Rough figures, taken from calculations and perturbed at random.

Within approximate r²SCAN+rVV10, the Wad (unrelaxed) for SnS2 monolayer in contact with Au (100) comes to 0.65 J/m^2.
System: B on Si's site next to a vacancy of O in HfSiO4 (I41/amd); functional: approximate HSE06 hybrid DFT; (0/−) defect level above the top of the valence band: about 5.38 eV.
With the approximate r²SCAN with HSE06 band edges functional, the hole injection barrier for the Zr3Fe–GaN (000-1) interface (remark: this method failed its lab check) works out to about 3.47 eV.
In approximate r²SCAN+rVV10, the Wad (unrelaxed) associated with arsenene monolayer in contact with HfN (100) (remark: the sheet didn't stay whole) is about 1.93 J/m^2.
